Compound & Symmetry & Method & Predicted minimum vertical gap between the valence and conduction bands [eV] \\
\hline
LaSe$_{2}$Cl$_{2}$ & C2/m, no. 12 & ML-r2SCAN+rVV10 & 0.94 \\
Sr$_{2}$HfTeO$_{6}$ & I4/m, no. 87 & ML-HSE06 & 3.30 \\
Ge10H5BrN2 & P-1 & ML-r2SCAN+rVV10 & 1.12 \\
GdMnSnTaO6 & P21 & ML-r2SCAN & 2.34 \\
LiFeS$_{2}$ & P$\bar{4}$m2, no. 115 & ML-HSE06 & 2.54 \\
BiIn3Te6 & P3m1 & ML-r2SCAN+rVV10 & 0.55 \\
K2ZnMg(PO4)2 & P21/c & ML-r2SCAN & 5.11 \\
AlGeTe3 & R-3 & ML-HSE06 & 1.76 \\
ScMo$_{3}$O$_{7}$(OH) & P6$_{3}$mc, no. 186 & ML-r2SCAN+U & 2.12 \\
CaMg2TiO6 & R3 & ML-HSE06 & 4.28 \\
P15H15F5O4 & P-1 & ML-HSE06 & 2.79 \\
PSe & Pbcn, no. 60 & ML-HSE06 & 1.66 \\
Cs$_{2}$Se$_{3}$O$_{6}$ & Pnma, no. 62 & ML-HSE06 & 4.58 \\
YNbNi$_{2}$Sn$_{2}$ & R3m, no. 160 & ML-r2SCAN & 0.87 \\
C$_{18}$H$_{28}$N$_{4}$O$_{2}$P$_{2}$Si & P$\bar{1}$, no. 2 & ML-r2SCAN+rVV10 & 3.84 \\
Cu$_{3}$PTe$_{2}$S$_{2}$ & P$\bar{4}$2$_{1}$m, no. 113 & ML-HSE06 & 0.86 \\